These calculated values have been blurred a little, so none is exact.

Next is K(110) on N-ended TaN(10−12) (tungsten carbide structure), where approximate r2SCAN+rVV10 puts the work of interfacial separation per unit area at 1.6 J/m^2.
The approximate r2SCAN+rVV10 result for the interface separation energy of Pm-3m NdCd(100) on P63mc GaN(11-20) (remark: this method failed a lab check: work of separation) is 3.0 J/m^2.
When a tin diselenide (0001) [P-3m1]/Ca4P2O(001) [I4/mmm] junction is treated with approximate r2SCAN+rVV10, the interface separation energy is about 0.16 J/m^2.
When palladium(001) on a tugarinovite-type molybdenum dioxide (010) substrate is treated with approximate r2SCAN+rVV10, the work of interfacial separation per unit area is about 1.91 J/m^2.
The approximate r2SCAN+rVV10 data give the interface separation energy for Fm-3m Ir(111) on P63/mmc Cr2AlC(0001) as about 6.9 J/m^2.
Going by approximate r2SCAN+rVV10, the interface separation energy for I41/a SrMoO4(112) on R-3m RbLuO2(10-14) should be 0.43 J/m^2.
Turning to a radium(111) [Im-3m]/Cu2HgSiS4(010) [Pmn2_1] junction (remark: this method failed a lab check: work of separation), the approximate r2SCAN+rVV10 interface separation energy amounts to 2.2 J/m^2.
Within the approximate r2SCAN+rVV10 approximation, the work of interfacial separation per unit area for titanium nitride (001) on an orthorhombic perovskite-type lanthanum scandate (100) substrate (remark: this method failed a lab check: a work of adhesion's change between two substrates) takes the value 0.95 J/m^2.
